These calculated values have been blurred a little, so none is exact.

Modelling orthorhombic SiB3(100) with a tetragonal InGaSb2(001) [zincblende (100)] overlayer with approximate r2SCAN+rVV10 with HSE06 band edges, one finds that the ΔEc (film relative to the substrate) is about -0.91 eV.
For N on O's site next to Si on In's site in bixbyite In2O3 (Ia-3), the approximate DFT (r2SCAN) (+4/+3) charge transition level above the VBM is 0.3 eV.
Q: What is the approximate DFT (r2SCAN) (+2/+1) charge transition level above the VBM for interstitial vanadium (V, which isn't a vacancy) in diamond cubic Si (Fd-3m)? A: about 0.0 eV.
For crystalline Ta3WN4/a-ZrO2 (remark: a learned potential made the glass), approximate DFT (r2SCAN) gives the unrelaxed work of separation as 1.32 J/m^2.
Approximate hybrid DFT (HSE06) puts the complex binding energy for Al_Hf^{×} + Sr_Hf^{×} -> (Al_Hf-Sr_Hf)^{×} (positive = bound) for Al substituting for Hf paired with Sr substituting for Hf in monoclinic HfO2 (P21/c) (remark: the host may rearrange around Al_Hf–Sr_Hf(0); the host may rearrange around Sr_Hf(0)) at about 1.43 eV.
The complex binding energy for neutral defects (positive = bound) obtained with approximate hybrid DFT (HSE06) for Zn substituting for Ga paired with a Ga vacancy in wurtzite GaN (remark: Zn_Ga–v_Ga(0) can rearrange into a lower defect; the host may rearrange around Zn_Ga–v_Ga(0); Zn_Ga–v_Ga can rearrange into a lower defect) is 0.7 eV.
Approximate r2SCAN+rVV10 with HSE06 band edges predicts the ΔEc (top layer relative to the bottom layer) for In2Se3-oct on PdS2 to be -1.33 eV.
Turning to Ga substituting for In paired with W substituting for In in bixbyite In2O3, the approximate hybrid DFT (HSE06) complex binding energy for Fermi energy at mid-gap (positive = bound) amounts to about 0.19 eV.
Estimated complex binding energy for neutral defects (positive = bound) for Mg on Ti's site next to a vacancy of Sr in tetragonal SrTiO3 (I4/mcm) (remark: sensitive to the host's soft mode; the perfect host can distort, which the reference lacks; the host may rearrange around Mg_Ti–v_Sr(0); the host may rearrange around Mg_Ti(0); the host may rearrange around v_Sr(0)) (approximate hybrid DFT (HSE06)): 0.72 eV.
When Ti substituting for Hf paired with Y substituting for Hf in HfO2 (Pca21) is treated with approximate hybrid DFT (HSE06), the complex binding energy for neutral defects (positive = bound) is about 0.37 eV.
For reference, the approximate hybrid DFT (HSE06) complex binding energy for Fermi energy at the valence band edge (positive = bound) for Li on Zn's site next to a vacancy of In in InGaZnO4 (P2/m, an ordered alloy) (remark: Li_Zn–v_In(+1) can rearrange into a lower defect; the host may rearrange around Li_Zn–v_In(+1); a lower state of Li_Zn–v_In(+1) may be missing; Li_Zn–v_In can rearrange into a lower defect; the host may rearrange around v_In(0)) is about 1.17 eV.
